Estimated by a model fitted to DFT

| Compound | Space group | System | Functional | Remark | Result |
|---|---|---|---|---|---|
| α-Al2O3 | - | S on O's site next to Sn on Al's site | estimated HSE06 | shallow levels aren't counted | +3/+1 level relative to the VBM 1.11 eV |
| m-HfO2 | - | Li replacing a Hf atom next to an Y_Hf substitution | estimated HSE06 | shallow levels aren't counted | thermodynamic -1/-2 level above the valence band 1.4 eV |
| c-Si | - | Sb at a Si site beside Cu replacing a Si atom | estimated HSE06 | shallow levels aren't counted | 0/-1 ionization level above the VBM 0.64 eV |
| 4H-SiC | P63mc | nearest-neighbour configuration of the Fe interstitial and substitutional B on the C site | ML-HSE06 | shallow levels aren't counted | thermodynamic charge transition level (+1/0) from the valence band 1.23 eV |
| diamond-cubic Ge | Fd-3m | bismuth at a germanium site paired with lithium substituting for germanium | ML-HSE06 | shallow levels aren't counted | thermodynamic 0/-2 level above the valence band 0.31 eV |
| monoclinic ZrO2 | P21/c | one F atom in an interstitial position as a nearest neighbour of a vacancy left by a missing Zr atom | estimated HSE06 | shallow levels aren't counted | transition level above valence band (-1/-3) 2.12 eV |
| β-Ga2O3 | - | Cu at an interstitial site as a nearest neighbour of S occupying one O site | surrogate HSE06 | shallow levels aren't counted | transition level for +4/+2 relative to the VBM 1 eV |